Surrogate-model predictions

Task: estimate the ML-r2SCAN+rVV10 result for a film of cubic MgO(100) on cubic CsPbF$_3$(100).
Answer: work of separation 0.52 J/m^2

Task: estimate the ML-r2SCAN+rVV10 result for a film of cubic HfMo$_2$(100) on cubic CuAu$_3$(100).
Answer: work of separation 4.24 J/m^2

Task: estimate the ML-r2SCAN+rVV10 result for a film of tetragonal Cs$_2$HgO$_2$(001) on rhombohedral CuCrO$_2$(1$\bar{1}$02).
Answer: work of separation 0.44 J/m^2

Task: estimate the ML-r2SCAN+rVV10 result for a film of cubic ScRh$_3$(100) on tetragonal PtS(101) (remark: this method failed a lab check: work of separation).
Answer: work of separation 2.87 J/m^2

Q: What does ML-r2SCAN+rVV10 give for Sr(111) deposited on LaOCl(001) (matlockite structure) (remark: this method failed a lab check: a work of adhesion's change between two substrates)?
A: The work of separation is 0.39 J/m^2.

Task: estimate the ML-r2SCAN+rVV10 result for a film of orthorhombic HfSi$_2$(001) on tetragonal Mo$_3$B$_2$(100).
Answer: work of separation 4.48 J/m^2

Q: What does ML-r2SCAN+rVV10 give for a film of orthorhombic Ta$_5$B$_6$(010) on orthorhombic BaZnOS(010) (remark: this method failed a lab check: work of separation)?
A: The work of separation is 0.92 J/m^2.

Q: What does ML-r2SCAN+rVV10 give for a film of orthorhombic Ti$_2$Se(100) on cubic Mo(100)?
A: The work of separation is 3.98 J/m^2.

Task: estimate the ML-r2SCAN+rVV10 result for Pm-3m LaPd3(100) on P21/c Ag2SiS3(001) (remark: this method failed a lab check: work of separation).
Answer: work of separation 1.52 J/m^2

Task: estimate the ML-r2SCAN+rVV10 result for a film of cubic AuZn(110) on cubic NaF(100) (remark: this method failed a lab check: work of separation).
Answer: work of separation 0.43 J/m^2

Q: What does ML-r2SCAN+rVV10 give for a film of cubic YZn(110) on SiO$_2$(001) [I$\bar{4}$2d] (remark: this method failed a lab check: work of separation)?
A: The work of separation is 2.66 J/m^2.

Q: What does ML-r2SCAN+rVV10 give for Pm-3m MgPd(100) on C2/m CoGe(110)?
A: The work of separation is 2.88 J/m^2.

Q: What does ML-r2SCAN+rVV10 give for P21/c LaTaO4(001) on Pnma YScO3(100)?
A: The work of separation is 1.7 J/m^2.

Q: What does ML-r2SCAN+rVV10 give for Ag(001) deposited on In$_2$O$_3$(11$\bar{2}$0) (corundum structure) (remark: this method failed a lab check: a work of adhesion's change between two substrates)?
A: The work of separation is 1.12 J/m^2.

Q: What does ML-r2SCAN+rVV10 give for a film of orthorhombic Cu$_2$GeTe$_3$(121) on tetragonal W$_5$Si$_3$(101)?
A: The work of separation is 2.51 J/m^2.

Q: What does ML-r2SCAN+rVV10 give for a film of cubic ScS(100) on cubic LuRh$_2$(100)?
A: The work of separation is 2.35 J/m^2.

Q: What does ML-r2SCAN+rVV10 give for W(110) on GeO2(101) (rutile structure) (remark: this method failed a lab check: a work of adhesion's change between two substrates)?
A: The work of separation is 3.18 J/m^2.

Task: estimate the ML-r2SCAN+rVV10 result for a film of cubic Cr$_3$Si(111) on cubic KCl(110) (remark: this method failed a lab check: work of separation).
Answer: work of separation 0.69 J/m^2

Q: What does ML-r2SCAN+rVV10 give for a film of orthorhombic CsCuO(100) on orthorhombic SrY$_2$O$_4$(001)?
A: The work of separation is 0.76 J/m^2.

Q: What does ML-r2SCAN+rVV10 give for a film of hexagonal Ru(10$\bar{1}$0) on tetragonal SrMoO$_4$(101) (remark: this method failed a lab check: work of separation)?
A: The work of separation is 0.89 J/m^2.

Q: What does ML-r2SCAN+rVV10 give for a film of tetragonal Ni$_3$P(101) on cubic TbZn(111)?
A: The work of separation is 3.46 J/m^2.

Q: What does ML-r2SCAN+rVV10 give for a film of hexagonal Tl(0001) on tetragonal Sn(100)?
A: The work of separation is 0.9 J/m^2.

Q: What does ML-r2SCAN+rVV10 give for a film of orthorhombic Co$_2$Si(100) on hexagonal V$_2$GaC(0001)?
A: The work of separation is 5.3 J/m^2.

Q: What does ML-r2SCAN+rVV10 give for a film of tetragonal AgGaS$_2$(110) on cubic NaCl(100)?
A: The work of separation is 0.28 J/m^2.

Task: estimate the ML-r2SCAN+rVV10 result for a film of rhombohedral PtCoO$_2$(0001) on hexagonal Zn(10$\bar{1}$0).
Answer: work of separation 4.65 J/m^2

Task: estimate the ML-r2SCAN+rVV10 result for a film of cubic Fe(110) on tetragonal IrO$_2$(100).
Answer: work of separation 3.73 J/m^2

Q: What does ML-r2SCAN+rVV10 give for a film of cubic Au(111) on cubic Ti$_3$AlN(110)?
A: The work of separation is 4.14 J/m^2.

Task: estimate the ML-r2SCAN+rVV10 result for a film of cubic SrHg(100) on orthorhombic BaPd(010).
Answer: work of separation 1.07 J/m^2

Task: estimate the ML-r2SCAN+rVV10 result for I41/amd NbBO4(110) on Fm-3m LiBr(100).
Answer: work of separation 0.4 J/m^2

Q: What does ML-r2SCAN+rVV10 give for a film of trigonal Sc$_2$C(0001) on orthorhombic Ge$_2$ON$_2$(110) (remark: this method failed a lab check: work of separation)?
A: The work of separation is 3.48 J/m^2.

Task: estimate the ML-r2SCAN+rVV10 result for P3121 BeF2(10-10) on Fm-3m Li2S(110).
Answer: work of separation 0.85 J/m^2

Task: estimate the ML-r2SCAN+rVV10 result for a film of monoclinic MoTe$_2$(001) on orthorhombic HfSi(001).
Answer: work of separation 0.84 J/m^2